Estimated by a model fitted to DFT

Q: What does ML-r2SCAN+rVV10 give for Be(0001) bonded to BaF2(110) (remark: this method failed a lab check: a work of adhesion's change between two substrates)?
A: The work of separation (WoS) is 0.3 J/m2.

Task: estimate the ML-r2SCAN+rVV10 result for Ag2BaS2(0001)/GaP(110).
Answer: work of interfacial separation 0.7 J/m2

Task: estimate the ML-r2SCAN+rVV10 result for Ta(100)/ScPd3(100).
Answer: work of interfacial separation 4.3 J/m2

Q: What does ML-r2SCAN+rVV10 give for NbSb2(001)/Fe3C(010)?
A: The work of interfacial separation is 3.6 J/m2.

Q: What does ML-r2SCAN+rVV10 give for I4/mmm ZrH2(101) on P42/mnm TaO2(100)?
A: The work of interfacial separation is 1.7 J/m2.

Task: estimate the ML-r2SCAN+rVV10 result for Pm-3m ZrIr3(111) on P63/mmc Lu(0001).
Answer: work of interfacial separation 4.6 J/m2

Q: What does ML-r2SCAN+rVV10 give for Cu3Al(001)/TlAgTe(001) (remark: this method failed a lab check: work of separation)?
A: The work of interfacial separation is 1.4 J/m2.

Q: What does ML-r2SCAN+rVV10 give for Ta(110)/Mo5Si3(100)?
A: The work of interfacial separation is 4.7 J/m2.

Q: What does ML-r2SCAN+rVV10 give for hexagonal NbN(10-10)/Pd4Se(110)?
A: The work of interfacial separation is 2.2 J/m2.

Q: What does ML-r2SCAN+rVV10 give for NbSe3(001)/Ca4As2O(001) (remark: this method failed a lab check: work of separation)?
A: The work of interfacial separation is 0.7 J/m2.

Q: What does ML-r2SCAN+rVV10 give for tetragonal BaTiO3(110)/HgCdO2(100)?
A: The work of interfacial separation is 1.1 J/m2.

Q: What does ML-r2SCAN+rVV10 give for F-43m YNiSb(110) on P-4m2 AlGaAs2(100) [zincblende (110)]?
A: The work of interfacial separation is 1.5 J/m2.

Task: estimate the ML-r2SCAN+rVV10 result for Nb3Sn(110)/Nb3Pt(110).
Answer: work of interfacial separation 6.1 J/m2

Task: estimate the ML-r2SCAN+rVV10 result for ScRh3(100)/Hf5Si3(10-10).
Answer: work of interfacial separation 5.8 J/m2

Task: estimate the ML-r2SCAN+rVV10 result for P-6m2 MoC(10-10) on P42/mnm SnO2(110) (remark: this method failed a lab check: work of separation).
Answer: work of interfacial separation 1.6 J/m2

Q: What does ML-r2SCAN+rVV10 give for Cmcm YSi(010) on Ibam Ti6Ge5(011)?
A: The work of interfacial separation is 2.2 J/m2.

Task: estimate the ML-r2SCAN+rVV10 result for P-421c Pd4Se(001) on Fm-3m CdO(100) (remark: this method failed a lab check: work of separation).
Answer: work of interfacial separation 1.6 J/m2

Task: estimate the ML-r2SCAN+rVV10 result for Rh(110)/Co2MnSi(211).
Answer: work of interfacial separation 5.1 J/m2

Q: What does ML-r2SCAN+rVV10 give for P63/mmc RhTe(10-10) on P63/mmc Pm(0001)?
A: The work of interfacial separation is 2.5 J/m2.

Task: estimate the ML-r2SCAN+rVV10 result for SmRh(110)/NbAs(101).
Answer: work of interfacial separation 2.8 J/m2

Task: estimate the ML-r2SCAN+rVV10 result for RbErO2(0001)/InAs(111)A.
Answer: work of interfacial separation 0.3 J/m2

Task: estimate the ML-r2SCAN+rVV10 result for Hf2S(0001)/Bi2O2Se(101) (remark: this method failed a lab check: work of separation).
Answer: work of interfacial separation 3.9 J/m2

Q: What does ML-r2SCAN+rVV10 give for CrB(021)/TaB(010)?
A: The work of interfacial separation is 6.2 J/m2.

Q: What does ML-r2SCAN+rVV10 give for V2AlC(0001)/CrB(010)?
A: The work of interfacial separation is 6 J/m2.

Q: What does ML-r2SCAN+rVV10 give for Im-3m W(111) on Fd-3m LaRu2(100)?
A: The work of interfacial separation is 4.9 J/m2.

Task: estimate the ML-r2SCAN+rVV10 result for cubic GaN(111)A/Si(111).
Answer: work of interfacial separation 3.4 J/m2

Task: estimate the ML-r2SCAN+rVV10 result for AlInP2(100) [zincblende (110)]/Tl2PtCl6(110).
Answer: work of interfacial separation 0.6 J/m2

Q: What does ML-r2SCAN+rVV10 give for Cr(110) on Ti-ended Ti2GaC(0001) (211 MAX structure) (remark: this method has passed no lab check, and failed one on pairs that react)?
A: The work of separation (WoS) is 4.4 J/m2.

Q: What does ML-r2SCAN+rVV10 give for Pm-3m LiTl(100) on Pnma BiF3(010) (remark: this method failed a lab check: work of separation)?
A: The work of interfacial separation is 1.3 J/m2.

Q: What does ML-r2SCAN+rVV10 give for P63/mmc MgMoN2(10-12) on F-43m SiGe(110)?
A: The work of interfacial separation is 2 J/m2.

Q: What does ML-r2SCAN+rVV10 give for YIr2(111)/ZnSiO3(100) (remark: this method failed a lab check: work of separation)?
A: The work of interfacial separation is 3.3 J/m2.

Q: What does ML-r2SCAN+rVV10 give for SrO(100)/CuGaO2(01-12)?
A: The work of interfacial separation is 0.8 J/m2.